These calculated values have been blurred a little, so none is exact

Formula	Space group	System	Functional	Result
HfO2	Pca21	Al occupying one Hf site and N on the O sublattice side by side	approximate HSE06	complex binding energy with E_F at mid-gap -0.12 eV
4H-SiC	-	Ti substituting for Si next to the O_i defect	approximate HSE06	binding energy at E_F = mid-gap 1.4 eV